Estimated by a model fitted to DFT

With ML-estimated r2SCAN+rVV10, we obtain for a film of NdTe(100) [Fm-3m] on PtCoO2(01-12) [R-3m] a work of separation of 2.16 J m⁻².